Estimated by a model fitted to DFT

P63/mmc Ta4AlC3(0001) on C2/c SrAl4O7(110) by ML-estimated r2SCAN+rVV10 (remark: this method failed a lab check: work of separation) => interface separation energy 1.85 J/m2
SrMg2Bi2 (10-11)/ZnAs (010) by ML-estimated r2SCAN+rVV10 => interface separation energy 0.88 J/m2